Actually the ML-estimated energy gap of K3SBr [Pm-3m] is 3.46 eV.